According to ML-r²SCAN, ScAu3Ru9 [C2/m] has a Debye sound velocity vD of 2.9 km/s.
According to ML-r²SCAN, AgCo5Te8 [F-43m] has a Debye sound velocity vD of 2.3 km/s.
At the ML-r²SCAN level, K3YV2O8 [P-3m1] shows a Debye sound velocity vD of 3.2 km/s.
According to ML-r2SCAN+rVV10, RhSiS3 [P21/m] has a Debye sound velocity vD of 2.8 km/s.